Machine-learning estimates, not calculations

estimated r2SCAN+rVV10 predicts that Sm(0001) on a PrN(100) substrate (remark: this method failed a lab check: work of separation) has a work of separation of 1.8 J/m².

estimated r2SCAN+rVV10 gives YZn(100) on a SnTe(110) substrate (remark: this method failed a lab check: work of separation) a work of separation of 2.1 J/m².

estimated r2SCAN+rVV10 gives NbAs(101) on a MoP(10-10) substrate a work of separation of 2.4 J/m².

estimated r2SCAN+rVV10 gives CaAg(010) on a Ba<sub>3</sub>P<sub>14</sub>(010) substrate (remark: this method failed a lab check: work of separation) a work of separation of 1.1 J/m².

estimated r2SCAN+rVV10 gives TiN(001) in contact with Si-terminated CoSi(111) (remark: this method has passed no lab check, and failed one on pairs that react) a work of separation of 1.9 J/m².

estimated r2SCAN+rVV10 predicts that YCu<sub>5</sub>(10-10) on a Pd<sub>3</sub>Sn(100) substrate has a work of separation of 3.8 J/m².

estimated r2SCAN+rVV10 predicts that Pn-3m Ag2O(100) on I4/mmm Ba2ZrO4(001) has a work of separation of 1.3 J/m².

estimated r2SCAN+rVV10 predicts that Ga(111) on a TaP(103) substrate has a work of separation of 1.7 J/m².